# Machine-learning estimates for known or invented materials (not first-principles results)

With ML-DFT-HSE06, we obtain for Cs2Be2Te3 (C2/c) a predicted VBM–CBM gap of 2.94 eV.
Calculations on I2H8ClOS (P21/c) with ML-DFT-HSE06 yield a predicted VBM–CBM gap of 4.23 eV.
With ML-DFT-HSE06, we obtain for Ag16In15NbBi24Se8 (P1) a predicted VBM–CBM gap of 0.00 eV.
Calculations on Rb$_5$Br$_4$Cl (I4/mmm, tetragonal) with ML-DFT-HSE06 yield a predicted VBM–CBM gap of 5.54 eV.
With ML-DFT-HSE06, we obtain for ZnYRbTe$_3$ (Cmcm, orthorhombic) a predicted VBM–CBM gap of 2.07 eV.
With ML-DFT-HSE06, we obtain for ThNiBN (P4/nmm) a predicted VBM–CBM gap of 0.00 eV.
With ML-DFT-HSE06, we obtain for Ag$_2$RbCsTe$_4$ (R-3, rhombohedral) a predicted VBM–CBM gap of 1.16 eV.
Calculations on Pd21Ge8 (P21/m) with ML-DFT-HSE06 yield a predicted VBM–CBM gap of 0.00 eV.
Calculations on Sc$_6$PtN$_4$ (Cmcm, orthorhombic) with ML-DFT-HSE06 yield a predicted VBM–CBM gap of 0.00 eV.
Calculations on Ga2HfO5 (Cc) with ML-DD-r2SCANH with spin-orbit coupling yield a predicted VBM–CBM gap of 6.17 eV.
With ML-DD-RSH-CAM with spin-orbit coupling, we obtain for Zn$_2$HgMgS$_4$ (P4mm, tetragonal) a predicted VBM–CBM gap of 3.06 eV.
Calculations on HgFrF$_4$ (C2/c, monoclinic) with ML-DFT-HSE06 yield a predicted VBM–CBM gap of 2.20 eV.